# Machine-learning estimates for real and hypothetical materials

Calculations on Mg(0001) deposited on rock salt-structured NaF(001) with ML-r²SCAN+rVV10 (remark: this method failed a lab check) yield an ideal work of separation of 0.23 J/m².
Calculations on CaZn3Ti4O12 (P-1) with ML-HSE06 yield an estimated bandgap energy of 4.17 eV.